ML estimates for real and hypothetical materials:

With ML-r2SCAN+rVV10 with HSE06 band edges, we obtain for MAX-phase Ti2AlN(0001) deposited on trigonal B2O3(01-11) (remark: this method failed a lab check) an electron barrier of 2.86 eV. With ML-r2SCAN+rVV10 with HSE06 band edges, we obtain for cubic PtAl(110) deposited on cubic Mg3NF3(100) (remark: this method failed a lab check) an electron barrier of 2.43 eV. Calculations on B2O3–P2O5–SiO2 glass (41.5 mol% B2O3, 21.1 mol% P2O5, 37.4 mol% SiO2) with ML-DFT-r2SCAN (remark: a learned potential made the glass) yield a static dielectric constant of 3.98. Calculations on the (001) orthorhombic BaGeMg surface in Pnma (from the bulk band edges) with ML-DFT-r2SCAN yield an ionization potential of 1.79 eV. Calculations on Ba2MnFe3P2N2 in P2 with ML-DFT-HSE06 yield an energy of formation of -0.68 eV per atom. Calculations on amorphous SiO2/HfO2 with an oxide layer of 75% Be and 25% Eu with ML-DFT-r2SCAN (remark: a learned potential made the glass; this method failed a lab check; the HfO2 is largely crystalline) yield a threshold shift of -0.065 V. With ML-r2SCAN+rVV10, we obtain for amorphous Ge45Ga20Se35 (remark: a learned potential made the glass) a formation energy of -0.18 eV/atom. Calculations on triclinic Ag2CaCl6Fr2Hg15I6 in P-1 with ML-r2SCAN+rVV10 yield a hole mass of 0.70 m_e. Calculations on Cmcm InPO4(011) on I4/mmm Ca4P2O(001) with ML-r2SCAN+rVV10 with HSE06 band edges yield a valence offset (film less substrate) of -3.11 eV. Calculations on trigonal Fe6Ga2W in P-31m with ML-DFT-r2SCAN yield a plasma frequency of 3.46 eV. With ML-DFT-r2SCAN, we obtain for the (001) surface of CaTe4 in I4/mmm a work function of 5.11 eV. With ML-r2SCAN+rVV10, we obtain for monoclinic Br4InLi in C2/c a mean electron mass of 0.65 electron masses.